Machine-learning estimates, not calculations

Q: What does estimated HSE06 give for a complex of Cr in an interstitial position and a Mo-on-Hf substitution in monoclinic HfO2?
A: The binding energy (Mo_Hf^- + Cr_i^- → (Mo_Hf-Cr_i)^2-, energy cost of separating the pair) is 0.7 eV.

Q: What does estimated HSE06 give for a complex of a Be-on-Al substitution and a Be-on-Al substitution in corundum (Al2O3)?
A: The binding energy (Be_Al^- + Be_Al^- → (Be_Al-Be_Al)^2-, energy cost of separating the pair) is -0.5 eV.